Q: What does ML-r2SCAN give for ZrCo4Au in Cm?
A: The incompressibility is 169 GPa.

Task: estimate the ML-r2SCAN+rVV10 result for Ca2PuI3 in P3m1.
Answer: incompressibility 21.5 GPa

Task: estimate the ML-r2SCAN result for Tb3Te6Al2 in Im-3m.
Answer: incompressibility 45.6 GPa

Q: What does ML-r2SCAN give for Si3Co2Hg2 in I4/mmm?
A: The incompressibility is 84 GPa.

Task: estimate the ML-r2SCAN+rVV10 result for Ba8V7O22 in C2/m.
Answer: incompressibility 97 GPa

Task: estimate the ML-r2SCAN result for Y5GaMg4 in I4/m.
Answer: incompressibility 47.4 GPa

Q: What does ML-r2SCAN give for MgMn2Sn in Fm-3m?
A: The incompressibility is 66 GPa.

Task: estimate the ML-r2SCAN+rVV10 result for BaScBe5B12C3 in Pmmn.
Answer: incompressibility 183 GPa

Q: What does ML-r2SCAN give for Sc2InS in R-3m?
A: The incompressibility is 80 GPa.

Task: estimate the ML-r2SCAN+U result for La23GdCu7AuO48 in Cm.
Answer: incompressibility 126 GPa

Task: estimate the ML-r2SCAN+U+rVV10 result for TeGeO3 in Pnma.
Answer: incompressibility 60 GPa

Q: What does ML-r2SCAN give for NiMnB2O5 in P-1?
A: The incompressibility is 138 GPa.